As3 Cr4 Te1 (P3m1, trigonal) was studied in ML-r2SCAN+rVV10, where its E_f equals -0.35 eV/atom.
Within ML-revTPSS, As3 Pd5 (Imm2, orthorhombic) is found to have an E_f of -0.35 eV/atom.
Within ML-r2SCAN meta-GGA, Ho4 S14 Y15 (P4/mmm, tetragonal) is found to have an E_f of -1.97 eV/atom.
Al2 O5 Sn1 Zn1 (P21, monoclinic) was studied in ML-r2SCAN+rVV10, where its E_f equals -2.49 eV/atom.